Estimates, from a fitted model

For each compound: ML-estimated volume per atom [Å^3]; ML-estimated Debye temperature [K]; ML-estimated elastic modulus E [gigapascals]
V2K3In3Te7S4 = 31.5 150 22.6
NaLaPO4(OH) = 12.07 427 93
RbBa2Nb3O10 = 15.05 383 137
SnH₉C₃N₂Cl₃ = 12.78 222 14.6
Na₃CaTiVO₇ = 13.19 476 102
BH₇Ir₄N₂O₂F₂ = 9.93 274 73
C₇F₆ = 12.31 221 11.3
SiH₉Ag₃N₂Cl₃ = 13.05 225 24.4